Estimates for ideal, clean interfaces

- Pm-3m ThRh3(100) on P42/mnm MgSb2O6(100): surrogate r²SCAN+rVV10 (remark: this method failed a lab check: work of separation) work of separation 2.9 J/m²
- TiN(001)/OsB₂(110) stack: surrogate r²SCAN+rVV10 (remark: this method has passed no lab check, and failed one on pairs that react) work of separation 2.1 J/m²
- rhombohedral PdCoO₂(01-12) on top of hexagonal YGa₂(10-11): surrogate r²SCAN+rVV10 work of separation 2.3 J/m²
- trigonal Mg₄Ta₂O₉(0001) on top of hexagonal BeO(0001)B: surrogate r²SCAN+rVV10 work of separation 2 J/m²